A fitted model's guesses for possibly hypothetical materials (not simulated directly).

Calculations on the (110) facet of LiAgAl2Te4 [I-4] with ML-r2SCAN+rVV10 yield a surface energy of 0.50 J/m².